## a-Ge₂₁P₈Sb₃₇Te₃₄
ML-r2SCAN results
remark: a learned potential made the glass
static dielectric constant: 40.3

## PbSnO3/LaGa0.25Sc0.75O3 on SrTiO3(001)
an ML model of a dielectric-dependent hybrid+SOC results
remark: this method failed a lab check
hole barrier from the first layer into the second: 0.56 eV

## tetragonal Ba₂HfS₄(110) on an orthorhombic Ta₃N₅(001) substrate
ML-r2SCAN+rVV10 results
remark: this method failed a lab check
work of separation: 0.98 J/m²

## a-Ge₂₂Sb₂₃Te₅₅
ML-r2SCAN results
remark: a learned potential made the glass
static dielectric constant: 41.2

## tetragonal Ag₂HgGeS₄ (001) in I4̄2m, #121, from the bulk band edges
ML-r2SCAN results
ionization potential: 5.22 eV

## amorphous Al20Ge10Se52Te18
ML-r2SCAN with HSE06's shift results
remark: a learned potential made the glass; this method failed a lab check
predicted Tauc gap: 1.23 eV

## single-layer PbI₂ in contact with Ru(101̄1)
ML-r2SCAN+rVV10 with HSE06 band edges results
remark: this method failed a lab check
electron barrier: 0.38 eV

## Fm-3m PtIn2(110) on P63mc BeO(11-20)
ML-r2SCAN+rVV10 with HSE06 band edges results
remark: this method failed a lab check
electron barrier: 5.01 eV

## triclinic BiAs₂PO₆ in P1̄, #2
ML-r2SCAN results
mean electron effective mass: 1.14 electron masses

## monoclinic PbLa₂CeS₄ in P2/m, #10
ML-r2SCAN results
predicted band gap: 0.00 eV

## KNaGdTaO5 in P4/nmm
ML-r2SCAN results
remark: without LO-TO splitting
highest zone-center phonon frequency: 835 cm⁻¹

## tetragonal VIr₅Al₄ in P4/mmm, #123
ML-r2SCAN results
shear modulus: 142 GPa

## rhombohedral RbTmS₂(101̄4)/hexagonal MoTe₂(0001) junction
ML-r2SCAN+rVV10 with HSE06 band edges results
remark: 4f levels left out
valence offset (film less substrate): -0.25 eV

## Na in the Au matrix (T = 700 K)
ML-r2SCAN results
free energy of segregation to grain boundaries: -0.23 eV

## monoclinic TiNb₁₅Mn₁₆Ge₁₂Si₄ in Pm, #6
ML-r2SCAN results
shear modulus: 95 GPa

## orthorhombic PbTb₂Se₄ (101) in Pnma, #62
ML-r2SCAN+rVV10 results
surface energy: 0.66 J/m²

## orthorhombic Dy₃InSe₆ in Pnnm, #58
ML-HSE06 results
remark: 4f levels left out
predicted band gap: 1.33 eV

## orthorhombic Sc₄Ga₃Si (102) in Pmm2, #25
ML-PBEsol results
work function: 3.95 eV

## tetragonal NbRu(111) on a cubic In₂O₃(110) substrate
ML-r2SCAN+rVV10 results
remark: this method failed a lab check
work of separation: 3.40 J/m²

## monoclinic Y₃RhPt₂AuSn₂ in Pm, #6
ML-r2SCAN results
plasma frequency: 3.51 eV

## monoclinic C₈H₈K₂O₈Zn (010) in C2/c, #15, from the bulk band edges
ML-r2SCAN results
ionization potential: 6.01 eV

## CaZnPt in C2/m
ML-PBEsol results
resistivity at 300 K: 14.7 μΩ cm

## monoclinic Na₂Ba₃(O₂)₄ in C2/c, #15
ML-r2SCAN results
electronic permittivity by r2SCAN: 3.10

## monoclinic Li₂MgHf₂N₄ in Pm, #6, neutral nitrogen vacancy, N-rich
ML-r2SCAN results
formation energy: 4.23 eV